Values estimated by a neural network for real and hypothetical materials.

crystal	theory	remark	gravimetric density [g/cm3]
amorphous Ga32Sb14Te54	ML-r2SCAN+rVV10	a learned potential made the glass	5.49
a-Si28.3Sr12.1O41.1N18.5	ML-r2SCAN+rVV10	a learned potential made the glass	3.29
a-Sn-Al-W-O (cation ratio Sn:Al:W = 47:28:25)	ML-r2SCAN+rVV10	a learned potential made the glass	5.85
amorphous Si26Te57In17	ML-r2SCAN+rVV10	a learned potential made the glass	4.77
amorphous Si₀.₈₆Mg₀.₁₄O₁.₄₅N₀.₂₈	ML-r2SCAN+rVV10	a learned potential made the glass	2.50
amorphous gallium-boron-nitrogen (39 at.% Ga, 33 at.% B and 28 at.% N)	ML-r2SCAN	a learned potential made the glass	4.27
amorphous Se74Al26 oxide	ML-r2SCAN+rVV10	a learned potential made the glass	3.84
amorphous Sb53Ni23B15Ca9 oxynitride with 26% N	ML-r2SCAN+rVV10	a learned potential made the glass	5.23
a-Sn-Al-Ga-O (cation ratio Sn:Al:Ga = 51:33:16)	ML-r2SCAN+rVV10	a learned potential made the glass	5.54
a-Hf-Sc-Ca-P-O (cation ratio Hf:Sc:Ca:P = 44:25:21:10)	ML-r2SCAN+rVV10	a learned potential made the glass	6.09
a-Hf-Al-Si-O (cation ratio Hf:Al:Si = 62:29:9)	ML-r2SCAN+rVV10	a learned potential made the glass	7.38
a-Si22.6Zr16.4O27.5N33.6	ML-r2SCAN+rVV10	a learned potential made the glass	4.09
a-Si21.2Al18.8O38.4N21.6	ML-r2SCAN+rVV10	a learned potential made the glass	2.90
amorphous cobalt-niobium-boron alloy (69 at.% Co, 9 at.% Nb and 22 at.% B)	ML-r2SCAN	a learned potential made the glass	8.36
amorphous La-doped SiO2 (2 cation % La)	ML-r2SCAN+rVV10	a learned potential made the glass	2.30
a-Ba-Zr-O (cation ratio Ba:Zr = 62:38)	ML-r2SCAN+rVV10	a learned potential made the glass	5.31
a-Ta-Ti-P-O (cation ratio Ta:Ti:P = 69:21:10)	ML-r2SCAN+rVV10	a learned potential made the glass	6.34
a-Ga-La-Bi-W-O (cation ratio Ga:La:Bi:W = 59:20:14:7)	ML-r2SCAN+rVV10	a learned potential made the glass	6.13
a-Ca-Mg-Ta-O (cation ratio Ca:Mg:Ta = 68:25:7)	ML-r2SCAN+rVV10	a learned potential made the glass	3.43
a-Sn-Si-Zn-O (cation ratio Sn:Si:Zn = 71:23:6)	ML-r2SCAN+rVV10	a learned potential made the glass	5.51
a-La-Si-Ti-O (cation ratio La:Si:Ti = 46:40:14)	ML-r2SCAN+rVV10	a learned potential made the glass	4.66
amorphous nickel-aluminum-phosphorus alloy (85 at.% Ni, 3 at.% Al and 12 at.% P)	ML-r2SCAN	a learned potential made the glass	8.36
amorphous Zr84Sc9Si7 oxide	ML-r2SCAN+rVV10	a learned potential made the glass	5.19
amorphous tin-germanium-tellurium-selenium (14 at.% Sn, 15 at.% Ge, 33 at.% Te and 38 at.% Se)	ML-r2SCAN+rVV10	a learned potential made the glass	5.17